Machine-learning estimates, not calculations

compound, method, remark, work of separation [J/m²]
film of Ni3Sn4(001) on SrAu2O4(100), estimated r2SCAN+rVV10, this method failed a lab check: work of separation, 2.46
R-3c Zr3O(10-11) on P21/m Ir4Si5(001), estimated r2SCAN+rVV10, -, 3.93
film of Y3Al5O12(110) on Ba2BiSbO6(11-20), estimated r2SCAN+rVV10, -, 1.72
film of WSi2(110) on La2O2Te(103), estimated r2SCAN+rVV10, this method failed a lab check: work of separation, 1.4
film of BaSrTi2O6(110) [perovskite (100)] on TiO2(112) (I41/amd), estimated r2SCAN+rVV10, -, 0.91
film of Pd5B2(100) on FePt(001), estimated r2SCAN+rVV10, -, 4.46
film of InBi(102) on Ni2Ge(001), estimated r2SCAN+rVV10, -, 2.38
Cmce KO(111) on Fd-3m Ge(111), estimated r2SCAN+rVV10, -, 0.49
film of ScB2(0001) on ThIr5(0001), estimated r2SCAN+rVV10, -, 6.66
R-3m UO2F2(0001) on C2/c Nb2O5(100), estimated r2SCAN+rVV10, -, 0.35
film of HoTl(111) on Cu(100), estimated r2SCAN+rVV10, -, 2.39
film of ZrSi2(010) on LaNi2(100), estimated r2SCAN+rVV10, -, 4.01
film of YCu5(0001) on GaF3(0001), estimated r2SCAN+rVV10, this method failed a lab check: work of separation, 2.89
Ti(0001) on a Mo2N(100) substrate, estimated r2SCAN+rVV10, "this method has passed no lab check, and failed one on pairs that react", 4.64
film of ScPdSb(100) on ScNiSb(100), estimated r2SCAN+rVV10, -, 2.42
film of HfW2(111) on TaSi2(10-10), estimated r2SCAN+rVV10, -, 5.01
Au(001) on a S-terminated Ti2SC(0001) substrate, estimated r2SCAN+rVV10, "this method has passed no lab check, and failed one on pairs that react", 1.33
film of ZrB12(100) on ScS(100), estimated r2SCAN+rVV10, -, 2.44
film of Nb5Se4(110) on MoP(10-10), estimated r2SCAN+rVV10, -, 1.53
R-3m Bi(01-12) on P212121 BeO2H2(001), estimated r2SCAN+rVV10, this method failed a lab check: work of separation, 0.26
film of Pt6Si5(001) on PtS(110), estimated r2SCAN+rVV10, this method failed a lab check: work of separation, 2.36
film of NiSi(001) on MnGa(001), estimated r2SCAN+rVV10, -, 3.66
Ti(0001) on a VN(001) substrate, estimated r2SCAN+rVV10, "this method has passed no lab check, and failed one on pairs that react", 3.91
P63/mmc V2GaC(0001) on Fd-3m Si(110), estimated r2SCAN+rVV10, this method failed a lab check: work of separation, 4.04
film of Ta2AlC(0001) on BP(111)A, estimated r2SCAN+rVV10, this method failed a lab check: work of separation, 4.62
film of YbPd(110) on Ta5Si3(110), estimated r2SCAN+rVV10, -, 2.96
film of TaTe4(110) on V3Ge(110), estimated r2SCAN+rVV10, -, 3.55
film of BaAg5(0001) on LaS(100), estimated r2SCAN+rVV10, -, 1.13
film of FePd(001) on InAs(100), estimated r2SCAN+rVV10, this method failed a lab check: work of separation, 2.73
P4/mmm NbRu(111) on Fm-3m Ag(111), estimated r2SCAN+rVV10, -, 2.88
film of Nb3B2(100) on AlP(110), estimated r2SCAN+rVV10, this method failed a lab check: work of separation, 2.67
Fm-3m Pt(110) on Fm-3m TaN(100), estimated r2SCAN+rVV10, -, 3.83